Estimates for ideal, clean interfaces

Compound  Method  Remark  Work of separation [J/m²]
Y2BiO2(001)/Na3OCl(100)  surrogate r2SCAN+rVV10  this method failed a lab check: work of separation  1.3
PrB6(111)/Zr3Al3C5(0001)  surrogate r2SCAN+rVV10  -  2.4
LaPb3(110)/InP(110)  surrogate r2SCAN+rVV10  this method failed a lab check: work of separation  1.1
Bi(0001) deposited on NaCl(001)  surrogate r2SCAN+rVV10  this method failed a lab check: a work of adhesion's change between two substrates  0.2
Ta2Ni(110)/ThSe2(101)  surrogate r2SCAN+rVV10  this method failed a lab check: work of separation  2.4
Zr(0001)/trigonal La2O3(0001)  surrogate r2SCAN+rVV10  this method failed a lab check: work of separation  1.8
bcc W(100)/Pd2Ge(10-10)  surrogate r2SCAN+rVV10  -  4.3
P21/m TaS3(10-2) on Im-3m Nb(100)  surrogate r2SCAN+rVV10  -  3.4
TiRu(100)/Na2HgO2(001)  surrogate r2SCAN+rVV10  this method failed a lab check: work of separation  4.3
Pt(111) deposited on MoN(10−11)  surrogate r2SCAN+rVV10  this method has passed no lab check, and failed one on pairs that react  3.7
YP(100)/K2Te(110)  surrogate r2SCAN+rVV10  this method failed a lab check: work of separation  0.5
ScS(100)/CaCl2(010)  surrogate r2SCAN+rVV10  this method failed a lab check: work of separation  0.3